According to ML-r²SCAN, ScAg2Zn4 [I4/mmm] has a plasmonic FOM (−Re ε/Im ε) at 633 nm of 0.23.
According to ML-r²SCAN, Ca2PtZn3Pd4 [P-4m2] has a plasmonic FOM (−Re ε/Im ε) at 633 nm of 0.53.
At the ML-r2SCAN+rVV10 level, Ra3CaCu2Ni2 [P3m1] shows a plasmonic FOM (−Re ε/Im ε) at 633 nm of 0.31.
According to ML-r²SCAN, Al8Zn [C2/m] has a plasmonic FOM (−Re ε/Im ε) at 633 nm of 1.82.
According to ML-r²SCAN, Sn3S4 [Cmmm] has a plasmonic FOM (−Re ε/Im ε) at 633 nm of 0.01.
According to ML-r²SCAN, SrPd2Fe2 [I4/mmm] has a plasmonic FOM (−Re ε/Im ε) at 633 nm of 0.19.
According to ML-r²SCAN, Sc2Al4Zn3 [Fmmm] has a plasmonic FOM (−Re ε/Im ε) at 633 nm of 0.11.
At the ML-r²SCAN level, Mg2HIn [P4/mmm] shows a plasmonic FOM (−Re ε/Im ε) at 633 nm of 0.76.
According to ML-r²SCAN, BaIn7 [Fm-3m] has a plasmonic FOM (−Re ε/Im ε) at 633 nm of 1.69.
According to ML-r²SCAN, Tb2Ga2Pt11PbW [P4/mbm] has a plasmonic FOM (−Re ε/Im ε) at 633 nm of 0.00.
At the ML-r²SCAN level, Ir3Ru2Cu [P4/mmm] shows a plasmonic FOM (−Re ε/Im ε) at 633 nm of 0.59.
At the ML-r²SCAN level, Sr9Mn4Zn2Os4Ru8 [C2/m] shows a plasmonic FOM (−Re ε/Im ε) at 633 nm of 0.05.
At the ML-r²SCAN level, Ca2PtV3 [P63/mmc] shows a plasmonic FOM (−Re ε/Im ε) at 633 nm of 0.20.
According to ML-r²SCAN, Pd6NiIn [P4/mmm] has a plasmonic FOM (−Re ε/Im ε) at 633 nm of 0.62.
According to ML-r²SCAN, Mg3Pt2Ge [Pmc21] has a plasmonic FOM (−Re ε/Im ε) at 633 nm of 0.54.
According to ML-r²SCAN, Lu2Sc12Cu3IrAu12 [Cmmm] has a plasmonic FOM (−Re ε/Im ε) at 633 nm of 0.44.
According to ML-r²SCAN, Y4ZrTe4Ir [P1] has a plasmonic FOM (−Re ε/Im ε) at 633 nm of 0.00.
At the ML-r²SCAN level, ScAu4Zn8 [I4/mmm] shows a plasmonic FOM (−Re ε/Im ε) at 633 nm of 0.71.
At the ML-r²SCAN level, MgRhZn11 [C2/m] shows a plasmonic FOM (−Re ε/Im ε) at 633 nm of 0.56.
According to ML-r²SCAN, SnRh2B2N [I4/mmm] has a plasmonic FOM (−Re ε/Im ε) at 633 nm of 0.00.
According to ML-r²SCAN, Ba2AgSi [P21/m] has a plasmonic FOM (−Re ε/Im ε) at 633 nm of 0.02.
At the ML-r²SCAN level, Ta3Co2PtAu [Cmmm] shows a plasmonic FOM (−Re ε/Im ε) at 633 nm of 0.03.
According to ML-r²SCAN, Hf2Se [C2/m] has a plasmonic FOM (−Re ε/Im ε) at 633 nm of 0.00.
At the ML-r²SCAN level, CaIr2B2N [I4/mmm] shows a plasmonic FOM (−Re ε/Im ε) at 633 nm of 0.04.